Approximate values from a learned model for materials that may not exist (not calculations):

compound  space group  method  theoretical maximum power conversion efficiency of a 0.5 μm thick solar cell from direct absorption [%]
La2SiO4CN2  P21/c  ML-r2SCAN shifted to the HSE06 gap  0
C6H18N4S6  P21/c  ML-r2SCAN+rVV10 shifted to the HSE06 gap  0
lithium plutonium uranium oxide Li9Pu2UO18  P1  ML-r2SCAN shifted to the HSE06 gap  6
KTlSb2Br4  P2/m  ML-r2SCAN+rVV10 shifted to the HSE06 gap  25
BaTlIO6  P312  ML-r2SCAN shifted to the HSE06 gap  0
Bi3Sc9Hf4Li12S32  R-3m  ML-r2SCAN shifted to the HSE06 gap  7
yttrium cobalt aluminum selenide Y3CoAlSe7  P63  ML-r2SCAN shifted to the HSE06 gap  19
BiYSi2Se7  C2  ML-r2SCAN+U shifted to the HSE06 gap  11
Tl2HfTe3O12  P1  ML-r2SCAN shifted to the HSE06 gap  0
strontium calcium tin chloride Sr3Ca3Sn2Cl4  Ibca  ML-r2SCAN shifted to the HSE06 gap  16
C30H18Bi4  P-1  ML-r2SCAN+rVV10 shifted to the HSE06 gap  14
RhY3Cl3F9  C2/c  ML-r2SCAN shifted to the HSE06 gap  0